ML estimates for materials that may not exist.

## SrZr0.25Sn0.75O3/PbSn0.5Ti0.5O3 heterojunction, coherently strained to (001)-oriented Ba0.5Ca0.5TiO3
an ML model of a dielectric-dependent hybrid+SOC results
remark: this method failed a lab check
conduction band step from SrZr0.25Sn0.75O3 to PbSn0.5Ti0.5O3: -1.0 eV

## β-(Al0.75In0.25)2O3/β-AlIn0.5Ga0.5O3 heterojunction, coherently strained to (−201)-oriented β-Al0.75In0.25GaO3
an ML model of a dielectric-dependent hybrid+SOC results
remark: this method failed a lab check
conduction band step from β-Al1.5In0.5O3 to β-AlIn0.5Ga0.5O3: -0.7 eV

## β-Al0.5In0.25Ga1.25O3/β-Al0.75In0.25GaO3 on β-Al1.25In0.5Ga0.25O3(001)
an ML model of a dielectric-dependent hybrid+SOC results
remark: this method failed a lab check
conduction band step from β-Al0.5In0.25Ga1.25O3 to β-Al0.75In0.25GaO3: 0.2 eV

## YGa0.25Sc0.75O3/SrSnO3 heterojunction, coherently strained to (001)-oriented PrScO3
an ML model of a dielectric-dependent hybrid+SOC results
remark: this method failed a lab check
conduction band step from YGa0.25Sc0.75O3 to SrSnO3: -2.8 eV

## CaSnO3/Ba0.5Sr0.5HfO3 heterojunction, coherently strained to (001)-oriented Ba0.5Sr0.5ZrO3
an ML model of a dielectric-dependent hybrid+SOC results
remark: this method failed a lab check
conduction band step from CaSnO3 to Ba0.5Sr0.5HfO3: 2.0 eV

## β-Al0.5In0.25Ga1.25O3/β-(Al0.75Ga0.25)2O3 heterojunction, coherently strained to (010)-oriented β-In0.25Ga1.75O3
an ML model of a dielectric-dependent hybrid+SOC results
remark: this method failed a lab check
conduction band step from β-Al0.5In0.25Ga1.25O3 to β-Al1.5Ga0.5O3: 1.1 eV

## SrZrO3/KNbO3 heterojunction, coherently strained to (001)-oriented BaSnO3
an ML model of a dielectric-dependent hybrid+SOC results
remark: this method failed a lab check
conduction band step from SrZrO3 to KNbO3: -2.5 eV

## β-(Al0.375Ga0.625)2O3/β-(Al0.625Ga0.375)2O3 heterojunction, coherently strained to (−201)-oriented β-Al0.5Ga1.5O3
an ML model of a dielectric-dependent hybrid+SOC results
remark: this method failed a lab check
conduction band step from β-Al0.75Ga1.25O3 to β-Al1.25Ga0.75O3: 0.5 eV

## LaAl0.5Y0.5O3/K0.5Ag0.5NbO3 heterojunction, coherently strained to (001)-oriented SrTiO3
an ML model of a dielectric-dependent hybrid+SOC results
remark: this method failed a lab check
conduction band step from LaAl0.5Y0.5O3 to K0.5Ag0.5NbO3: -3.7 eV

## β-Al0.75Ga1.25O3/β-AlGaO3 on β-Ga2O3(010)
an ML model of a dielectric-dependent hybrid+SOC results
remark: this method failed a lab check
conduction band step from β-Al0.75Ga1.25O3 to β-AlGaO3: 0.3 eV

## SrZrO3/BaSnO3 heterojunction, coherently strained to (001)-oriented BaHf0.5Sn0.5O3
an ML model of a dielectric-dependent hybrid+SOC results
remark: this method failed a lab check
conduction band step from SrZrO3 to BaSnO3: -2.9 eV

## PbHfO3/LaAl0.75Y0.25O3 on NaNbO3(001)
an ML model of a dielectric-dependent hybrid+SOC results
remark: this method failed a lab check
conduction band step from PbHfO3 to LaAl0.75Y0.25O3: 2.4 eV

## LaAl0.25Y0.75O3/BaSnO3 on BaSnO3(001)
an ML model of a dielectric-dependent hybrid+SOC results
remark: this method failed a lab check
conduction band step from LaAl0.25Y0.75O3 to BaSnO3: -4.0 eV

## β-(In0.125Ga0.875)2O3/β-Al0.75In0.5Ga0.75O3 heterojunction, coherently strained to (001)-oriented β-AlIn0.25Ga0.75O3
an ML model of a dielectric-dependent hybrid+SOC results
remark: this method failed a lab check
conduction band step from β-In0.25Ga1.75O3 to β-Al0.75In0.5Ga0.75O3: 0.2 eV

## KNbO3/AgNbO3 heterojunction, coherently strained to (001)-oriented SrTiO3
an ML model of a dielectric-dependent hybrid+SOC results
remark: this method failed a lab check
conduction band step from KNbO3 to AgNbO3: 0.1 eV

## BaHf0.75Ti0.25O3/NaNbO3 heterojunction, coherently strained to (001)-oriented LaScO3
an ML model of a dielectric-dependent hybrid+SOC results
remark: this method failed a lab check
conduction band step from BaHf0.75Ti0.25O3 to NaNbO3: -1.1 eV

## β-Al0.5In0.25Ga1.25O3/β-Al1.25Ga0.75O3 on β-Al0.25In0.25Ga1.5O3(010)
an ML model of a dielectric-dependent hybrid+SOC results
remark: this method failed a lab check
conduction band step from β-Al0.5In0.25Ga1.25O3 to β-Al1.25Ga0.75O3: 1.0 eV

## LaLuO3/La0.5Bi0.5In0.5Lu0.5O3 heterojunction, coherently strained to (001)-oriented Ba0.5Pb0.5ZrO3
an ML model of a dielectric-dependent hybrid+SOC results
remark: this method failed a lab check
conduction band step from LaLuO3 to La0.5Bi0.5In0.5Lu0.5O3: -2.1 eV

## β-AlIn0.25Ga0.75O3/β-(Al0.75In0.25)2O3 heterojunction, coherently strained to (010)-oriented β-AlGaO3
an ML model of a dielectric-dependent hybrid+SOC results
remark: this method failed a lab check
conduction band step from β-AlIn0.25Ga0.75O3 to β-Al1.5In0.5O3: 0.2 eV

## BaSnO3/AgTaO3 heterojunction, coherently strained to (001)-oriented GdScO3
an ML model of a dielectric-dependent hybrid+SOC results
remark: this method failed a lab check
conduction band step from BaSnO3 to AgTaO3: 0.7 eV

## BaZrO3/PbHfO3 heterojunction, coherently strained to (001)-oriented La0.5Bi0.5InO3
an ML model of a dielectric-dependent hybrid+SOC results
remark: this method failed a lab check
conduction band step from BaZrO3 to PbHfO3: -0.8 eV

## β-AlGaO3/β-In0.25Ga1.75O3 on β-Al1.25In0.5Ga0.25O3(001)
an ML model of a dielectric-dependent hybrid+SOC results
remark: this method failed a lab check
conduction band step from β-AlGaO3 to β-In0.25Ga1.75O3: -1.0 eV

## PbTiO3/CaTiO3 on K0.5Ag0.5TaO3(001)
an ML model of a dielectric-dependent hybrid+SOC results
remark: this method failed a lab check
conduction band step from PbTiO3 to CaTiO3: 0.3 eV

## BiInO3/AgTaO3 heterojunction, coherently strained to (001)-oriented AgTaO3
an ML model of a dielectric-dependent hybrid+SOC results
remark: this method failed a lab check
conduction band step from BiInO3 to AgTaO3: -0.5 eV

## β-(In0.25Ga0.75)2O3/β-Al0.5In0.25Ga1.25O3 heterojunction, coherently strained to (001)-oriented β-Al1.5In0.5O3
an ML model of a dielectric-dependent hybrid+SOC results
remark: this method failed a lab check
conduction band step from β-In0.5Ga1.5O3 to β-Al0.5In0.25Ga1.25O3: 0.5 eV

## β-Al0.25In0.5Ga1.25O3/β-(Al0.375Ga0.625)2O3 heterojunction, coherently strained to (001)-oriented β-Al1.25In0.25Ga0.5O3
an ML model of a dielectric-dependent hybrid+SOC results
remark: this method failed a lab check
conduction band step from β-Al0.25In0.5Ga1.25O3 to β-Al0.75Ga1.25O3: 0.9 eV

## LaScO3/La0.5Bi0.5GaO3 heterojunction, coherently strained to (001)-oriented SrHfO3
an ML model of a dielectric-dependent hybrid+SOC results
remark: this method failed a lab check
conduction band step from LaScO3 to La0.5Bi0.5GaO3: -1.6 eV

## β-Al0.25In0.25Ga1.5O3/β-(Al0.75Ga0.25)2O3 heterojunction, coherently strained to (001)-oriented β-Al0.75Ga1.25O3
an ML model of a dielectric-dependent hybrid+SOC results
remark: this method failed a lab check
conduction band step from β-Al0.25In0.25Ga1.5O3 to β-Al1.5Ga0.5O3: 1.4 eV

## LaScO3/La0.5Y0.5ScO3 heterojunction, coherently strained to (001)-oriented Sr0.5Pb0.5HfO3
an ML model of a dielectric-dependent hybrid+SOC results
remark: this method failed a lab check
conduction band step from LaScO3 to La0.5Y0.5ScO3: 0.0 eV

## SrHfO3/BaSnO3 heterojunction, coherently strained to (001)-oriented BiScO3
an ML model of a dielectric-dependent hybrid+SOC results
remark: this method failed a lab check
conduction band step from SrHfO3 to BaSnO3: -3.1 eV

## β-(In0.25Ga0.75)2O3/β-Al0.5In0.25Ga1.25O3 heterojunction, coherently strained to (−201)-oriented β-Ga2O3
an ML model of a dielectric-dependent hybrid+SOC results
remark: this method failed a lab check
conduction band step from β-In0.5Ga1.5O3 to β-Al0.5In0.25Ga1.25O3: 0.4 eV

## Ba0.5Pb0.5Ti0.75Ge0.25O3/AgSbO3 heterojunction, coherently strained to (001)-oriented SrHf0.25Ti0.75O3
an ML model of a dielectric-dependent hybrid+SOC results
remark: this method failed a lab check
conduction band step from Ba0.5Pb0.5Ti0.75Ge0.25O3 to AgSbO3: -1.9 eV